Learned estimates of DFT results for real and hypothetical materials (not simulated directly)

We ran ML-r²SCAN+rVV10 on NbO(100) (Pm-3m) on top of ScAlN2(100) (Pmc21) [wurtzite (11-20)] (remark: this method failed a lab check) and found that its W_sep is 2.83 J/m^2. We ran ML-r²SCAN+rVV10 on WN(10-10) (P-6m2) on top of HfN(100) (Fm-3m) (remark: this method failed a lab check) and found that its W_sep is 2.88 J/m^2. When P4/mbm RbAlF4(001) on P21/c Ba2TiO4(001) is calculated with ML-r²SCAN+rVV10 (remark: this method failed a lab check), the W_sep is 0.54 J/m^2. When PtSn(10-11) (P63/mmc) on top of Cu2HgSiTe4(110) (I-42m), fit 3 is calculated with ML-r²SCAN+rVV10 (remark: this method failed a lab check), the W_sep is 1.33 J/m^2. When XeIF7(001) (I4/m) on top of CuGaSe2(110) (I-42d) is calculated with ML-r²SCAN+rVV10 (remark: this method failed a lab check), the W_sep is 0.30 J/m^2. When Ti2N(110) (P42/mnm) on top of SrTe(100) (Fm-3m) is calculated with ML-r²SCAN+rVV10 (remark: this method failed a lab check), the W_sep is 1.40 J/m^2. When I4/mmm In(110) on P4/nmm Ba2OTe(001) is calculated with ML-r²SCAN+rVV10 (remark: this method failed a lab check), the W_sep is 0.47 J/m^2. When RbBr(100) (Fm-3m) on top of MgO(100) (Fm-3m) is calculated with ML-r²SCAN+rVV10 (remark: this method failed a lab check), the W_sep is 0.26 J/m^2.